Machine-learning estimates, not calculations

We ran ML-estimated r2SCAN+rVV10 on Ag(100) on NbSb2(20-1) and found that its ideal work of separation is 1.6 J/m2.
When Cu2GeTe3(010) on Ag2BaGeS4(110) is calculated with ML-estimated r2SCAN+rVV10 (remark: this method failed a lab check: work of separation), the ideal work of separation is 0.61 J/m2.
We ran ML-estimated r2SCAN+rVV10 on NbAs(001) on CaZn2P2(0001) (remark: this method failed a lab check: work of separation) and found that its ideal work of separation is 2.96 J/m2.
When WB(001) on SrS(100) is calculated with ML-estimated r2SCAN+rVV10 (remark: this method failed a lab check: work of separation), the ideal work of separation is 1.1 J/m2.
When Ti3Al(10-10) on SrAgP(10-12) is calculated with ML-estimated r2SCAN+rVV10 (remark: this method failed a lab check: work of separation), the ideal work of separation is 2.57 J/m2.
We ran ML-estimated r2SCAN+rVV10 on P6/mmm CoSn(0001) on P-3m1 BaMg2As2(0001) (remark: this method failed a lab check: work of separation) and found that its ideal work of separation is 1.48 J/m2.
We ran ML-estimated r2SCAN+rVV10 on Cu(111) on Na(111) and found that its ideal work of separation is 1.29 J/m2.
When Nb(100) on hexagonal BN(0001) is calculated with ML-estimated r2SCAN+rVV10 (remark: this method failed a lab check: work of separation), the ideal work of separation is 0.74 J/m2.
When TaN(10-10) (P-6m2) on BaSrTi2O6(110) [perovskite (100)] is calculated with ML-estimated r2SCAN+rVV10 (remark: this method failed a lab check: work of separation), the ideal work of separation is 1.78 J/m2.
When Fm-3m K2Te(110) on I4mm BaSrTi2O6(100) [perovskite (110)] is calculated with ML-estimated r2SCAN+rVV10, the ideal work of separation is 0.51 J/m2.
We ran ML-estimated r2SCAN+rVV10 on ZrSi2(021) on MnAl(001) and found that its ideal work of separation is 3.18 J/m2.
We ran ML-estimated r2SCAN+rVV10 on Pd13Te3(111) on HoTl(111) and found that its ideal work of separation is 3.69 J/m2.
We ran ML-estimated r2SCAN+rVV10 on P6/mmm NbAu2(11-20) on Fm-3m SrCl2(110) (remark: this method failed a lab check: work of separation) and found that its ideal work of separation is 0.9 J/m2.
When P-3m1 SrMg2Bi2(0001) on Fm-3m CaO(100) is calculated with ML-estimated r2SCAN+rVV10, the ideal work of separation is 0.8 J/m2.
We ran ML-estimated r2SCAN+rVV10 on P63/mmc Lu(10-10) on I-4 InPS4(100) (remark: this method failed a lab check: work of separation) and found that its ideal work of separation is 3.23 J/m2.
When CaO(100) on BiO2(11-1) is calculated with ML-estimated r2SCAN+rVV10, the ideal work of separation is 0.89 J/m2.
When TiAl(001) on ZnAl2O4(110) is calculated with ML-estimated r2SCAN+rVV10 (remark: this method failed a lab check: work of separation), the ideal work of separation is 3.04 J/m2.
When LaSe(100) on rhombohedral Ga2O3(10-11) is calculated with ML-estimated r2SCAN+rVV10 (remark: this method failed a lab check: work of separation), the ideal work of separation is 2.18 J/m2.
When CuSe2(101) on V8N(110) is calculated with ML-estimated r2SCAN+rVV10, the ideal work of separation is 4.29 J/m2.
We ran ML-estimated r2SCAN+rVV10 on Fm-3m Cu(111) on Fm-3m TbAs(100) and found that its ideal work of separation is 1.84 J/m2.
We ran ML-estimated r2SCAN+rVV10 on Fm-3m NaI(100) on Fm-3m BaTe(100) and found that its ideal work of separation is 0.23 J/m2.
We ran ML-estimated r2SCAN+rVV10 on Ag(110) on monoclinic Al2O3(100) (remark: this method failed a lab check: work of separation) and found that its ideal work of separation is 0.58 J/m2.
We ran ML-estimated r2SCAN+rVV10 on V3S(110) on LaTe(100) and found that its ideal work of separation is 1.36 J/m2.
When Sr(111) on a BiOCl(001) substrate is calculated with ML-estimated r2SCAN+rVV10 (remark: this method failed a lab check: a work of adhesion's change between two substrates), the ideal work of separation is 0.84 J/m2.
We ran ML-estimated r2SCAN+rVV10 on LiPd(10-10) on SrO(100) (remark: this method failed a lab check: work of separation) and found that its ideal work of separation is 1.02 J/m2.
We ran ML-estimated r2SCAN+rVV10 on I4/mcm Co2B(101) on Fd-3m LaPt2(100) and found that its ideal work of separation is 3.18 J/m2.
We ran ML-estimated r2SCAN+rVV10 on Pt3Te4(0001) on NiSb(10-10) and found that its ideal work of separation is 0.55 J/m2.
We ran ML-estimated r2SCAN+rVV10 on HfMo2(100) on Nb3Te4(10-10) and found that its ideal work of separation is 2.56 J/m2.
When TiSi2(001) (Fddd) on Ni2B(101) is calculated with ML-estimated r2SCAN+rVV10, the ideal work of separation is 3.94 J/m2.
We ran ML-estimated r2SCAN+rVV10 on Pm-3m YPd3(111) on Pnnm OsP2(010) (remark: this method failed a lab check: work of separation) and found that its ideal work of separation is 3.17 J/m2.
When Sr(111) on Si-ended La2SiO5(010) (X1 oxyorthosilicate structure) is calculated with ML-estimated r2SCAN+rVV10 (remark: this method failed a lab check: a work of adhesion's change between two substrates), the ideal work of separation is 0.79 J/m2.
We ran ML-estimated r2SCAN+rVV10 on Pb(001) on an O-terminated PtCoO2(0001) substrate (remark: this method has passed no lab check, and failed one on pairs that react) and found that its ideal work of separation is 2.27 J/m2.